Learned estimates of DFT results for materials that may not exist

Formula, Symmetry, Method, Spectral width of the hyperbolic regime [eV]
intermetallic Sr₂AuSn, P4/mmm, ML-DFT (r2SCAN), 0.129
Ba₈Ca₁₆InGa₂Pt₆, P-3m1, ML-DFT (r2SCAN), 0.000
PdIn2, I41/acd, ML-DFT (r2SCAN), 0.000
Ti4BeNb3VB3, Cmc21, ML-DFT (r2SCAN), 0.000
Zr₆TaTl₆In₂Rh₂, P-62m, ML-DFT (r2SCAN), 0.000
Ba₃CaHf₂Zr₃Te₁₀, R-3m, ML-r2SCAN+rVV10, 0.066
intermetallic Zr₄Ga₄Fe₄Pt₇, P3m1, ML-DFT (r2SCAN), 0.000
lithium zirconium mercury selenide (LiZr₄Hg₉Se₁₄), P-3m1, ML-r2SCAN+rVV10, 0.167
barium molybdenum arsenide (Ba₃Mo₂As₄), Pnma, ML-DFT (r2SCAN), 0.000
CaScAl6, P4/mmm, ML-DFT (r2SCAN), 0.000
strontium ruthenium oxide (Sr₂RuO₅), P4/mcc, ML-DFT (r2SCAN), 0.039
intermetallic Mo₂Fe₃Al, P6₃/mmc, ML-DFT (r2SCAN), 0.000
intermetallic Y₂Sc₃InAu₁₄, R-3m, ML-DFT (r2SCAN), 0.000
Sc3PN4, Cmmm, ML-DFT (r2SCAN), 0.282
SrCeSn2O6, I-4, ML-r2SCAN+U, 0.001
Fe₃Cu₃AsS₁₁, P6₃mc, ML-DFT (r2SCAN), 0.000
LaPt2Pd3, P4/mmm, ML-DFT (r2SCAN), 0.000
Zr10GeSb6, P-31m, ML-DFT (r2SCAN), 0.000
VCrGa, C2/m, ML-DFT (r2SCAN), 0.000
Sc2Cu2Bi, P4/mbm, ML-DFT (r2SCAN), 0.000
intermetallic VZrCo, Imma, ML-DFT (r2SCAN), 0.000
Cu3Ni4Pd8Pt9, Pm, ML-DFT (r2SCAN), 0.000
intermetallic Y₃Rh₃Al, C2/m, ML-DFT (r2SCAN), 0.000
intermetallic Sr₂Zn₄In₃Bi, P-4m2, ML-DFT (r2SCAN), 0.000
titanium gallium silicide (Ti₂GaSi), P2₁/m, ML-DFT (r2SCAN), 0.000
intermetallic La₃Ba₂Ag₄, C2/m, ML-DFT (r2SCAN), 0.000
U₄CS₂N₃, I4/mmm, ML-DFT (r2SCAN), 0.000
intermetallic Ba₃AlSn₃, C2/m, ML-DFT (r2SCAN), 0.000
MgAl4InCu4, I4/mmm, ML-DFT (r2SCAN), 0.000
Y4PSe2, R-3m, ML-r2SCAN+rVV10, 0.000
intermetallic Sr₃Ga₂Cu₄, C2/m, ML-DFT (r2SCAN), 0.000
intermetallic Pt₂HfGa, Cmcm, ML-DFT (r2SCAN), 0.160